Estimated by a model fitted to DFT

We ran surrogate r²SCAN+rVV10 on hexagonal Nb2GaC(10-10) grown on orthorhombic SnS(100) (remark: this method failed a lab check: work of separation) and found that its work of separation (WoS) is 0.9 J m⁻².

When cubic Nb3Sn(100) grown on hexagonal ZnO(10-10) is calculated with surrogate r²SCAN+rVV10 (remark: this method failed a lab check: work of separation), the work of separation (WoS) is 2.44 J m⁻².

We ran surrogate r²SCAN+rVV10 on tetragonal TiH2(101) grown on monoclinic Ni3Sn4(100) and found that its work of separation (WoS) is 2.28 J m⁻².

When CsCl-type YbIn(111) grown on rhombohedral KPrTe2(0001) is calculated with surrogate r²SCAN+rVV10 (remark: this method failed a lab check: work of separation), the work of separation (WoS) is 0.68 J m⁻².

When rhombohedral Y2C(10-14) grown on hexagonal PtSb(10-10) is calculated with surrogate r²SCAN+rVV10, the work of separation (WoS) is 2 J m⁻².

We ran surrogate r²SCAN+rVV10 on trigonal Sc2C(01-11) grown on bcc Mo(110) and found that its work of separation (WoS) is 3.62 J m⁻².

When R-3m PtCoO2(11-20) on Pnnm RuSb2(101) is calculated with surrogate r²SCAN+rVV10 (remark: this method failed a lab check: work of separation), the work of separation (WoS) is 1.9 J m⁻².

We ran surrogate r²SCAN+rVV10 on tetragonal Mo2B(211) grown on orthorhombic Pb2OClF(010) (remark: this method failed a lab check: work of separation) and found that its work of separation (WoS) is 1.01 J m⁻².

We ran surrogate r²SCAN+rVV10 on bcc Nb(110) grown on tetragonal Mo3B2(201) and found that its work of separation (WoS) is 4.89 J m⁻².

When Fm-3m TiC(100) on Fm-3m PbSe(100) is calculated with surrogate r²SCAN+rVV10 (remark: this method failed a lab check: work of separation), the work of separation (WoS) is 0.81 J m⁻².

When orthorhombic BaZnOS(110) grown on cubic ErAuSn(110) is calculated with surrogate r²SCAN+rVV10, the work of separation (WoS) is 1.91 J m⁻².

When P6/mmm ThNi2(10-11) on P63/mmc TaS2(0001) is calculated with surrogate r²SCAN+rVV10, the work of separation (WoS) is 2.15 J m⁻².

When WC-type MoP(0001) grown on rhombohedral CsICl2(10-11) is calculated with surrogate r²SCAN+rVV10 (remark: this method failed a lab check: work of separation), the work of separation (WoS) is 2.3 J m⁻².

When cubic MgPd(100) grown on tetragonal Bi2OS2(001) is calculated with surrogate r²SCAN+rVV10 (remark: this method failed a lab check: work of separation), the work of separation (WoS) is 1.18 J m⁻².

When fcc Pt(111) grown on face-centered cubic Ag(110) is calculated with surrogate r²SCAN+rVV10, the work of separation (WoS) is 2.79 J m⁻².

When Imm2 Cu2SnTe3(010) on Pnnm PtGe2(101) is calculated with surrogate r²SCAN+rVV10, the work of separation (WoS) is 0.92 J m⁻².

When B2 TiTc(100) grown on hexagonal Co(0001) is calculated with surrogate r²SCAN+rVV10, the work of separation (WoS) is 4.4 J m⁻².

We ran surrogate r²SCAN+rVV10 on MgF2(100) (rutile structure) covered by Pt3Sn(111) (remark: this method failed a lab check: a work of adhesion's change between two substrates) and found that its interfacial cleavage energy is 0.41 J m⁻².

When tetragonal ZrH2(112) grown on cubic TmMg(100) is calculated with surrogate r²SCAN+rVV10, the work of separation (WoS) is 2.18 J m⁻².

When A15 Nb3Au(100) grown on orthorhombic NiSi(001) is calculated with surrogate r²SCAN+rVV10, the work of separation (WoS) is 4.5 J m⁻².

When Ag(001) on Ni2B(112) (CuAl2 structure) is calculated with surrogate r²SCAN+rVV10 (remark: this method has passed no lab check, and failed one on pairs that react), the interfacial cleavage energy is 2.58 J m⁻².

We ran surrogate r²SCAN+rVV10 on orthorhombic Fe3Al2Si4(010) grown on cubic AcH2(111) and found that its work of separation (WoS) is 1.87 J m⁻².

We ran surrogate r²SCAN+rVV10 on orthorhombic CoB(210) grown on cubic YMg(110) and found that its work of separation (WoS) is 3.43 J m⁻².

When I41/a BaMoO4(001) on Fm-3m SrO(100) is calculated with surrogate r²SCAN+rVV10, the work of separation (WoS) is 0.49 J m⁻².

When CuZn(110) on Nb2C(01−11) (anti-CdI2 structure) is calculated with surrogate r²SCAN+rVV10 (remark: this method has passed no lab check, and failed one on pairs that react), the interfacial cleavage energy is 2.99 J m⁻².

When Pnma BaCu2S2(001) on P4/nmm LaCuOSe(101) is calculated with surrogate r²SCAN+rVV10, the work of separation (WoS) is 1.43 J m⁻².

When tetragonal SmSF(001) grown on perovskite YScO3(100) is calculated with surrogate r²SCAN+rVV10, the work of separation (WoS) is 1 J m⁻².

When C15 MgCu2(110) grown on hexagonal NiAs(10-10) is calculated with surrogate r²SCAN+rVV10, the work of separation (WoS) is 2.45 J m⁻².

When MoO2(010) (tugarinovite structure) covered by Os(0001) is calculated with surrogate r²SCAN+rVV10 (remark: this method has passed no lab check, and failed one on pairs that react), the interfacial cleavage energy is 2.1 J m⁻².

We ran surrogate r²SCAN+rVV10 on I4/mmm SrGa4(112) on F-43m YNiBi(100) (remark: this method failed a lab check: work of separation) and found that its work of separation (WoS) is 1.83 J m⁻².

We ran surrogate r²SCAN+rVV10 on L10 NbIr(100) grown on tetragonal TiAl(101) and found that its work of separation (WoS) is 5.15 J m⁻².

We ran surrogate r²SCAN+rVV10 on fcc Au(111) grown on tetragonal LuPO4(100) (remark: this method failed a lab check: work of separation) and found that its work of separation (WoS) is 0.58 J m⁻².